{"formula": "amorphous Si95Ta5 oxynitride with 34% N", "xc": "ML-r2SCAN with HSE06's shift", "remark": "a learned potential made the glass; this method failed a lab check", "estimated Tauc gap [eV]": 4.35}
{"formula": "amorphous Hf64La24Al12 oxynitride with 41% N", "xc": "ML-r2SCAN+rVV10", "remark": "a learned potential made the glass", "density [g/cm³]": 8.23}
{"formula": "Ba4Si7As6", "sg": "P4_2/nmc", "xc": "ML-r2SCAN+rVV10", "remark": "without LO-TO splitting", "highest zone-center phonon frequency [cm-1]": 436}
{"formula": "Y3Ag2", "sg": "P3", "xc": "ML-r²SCAN", "formation energy [eV/atom]": -0.21}